Machine-learning estimates for possibly hypothetical materials (not first-principles results):

[ML-r²SCAN] triclinic C10H17N3O5(010) slab (space group P-1), from the bulk band edges: ionization energy = 5.71 eV
[ML-r²SCAN] monoclinic Cs9Zn9Sn6H9Rh2 (space group Cm): optical dielectric constant = 8.6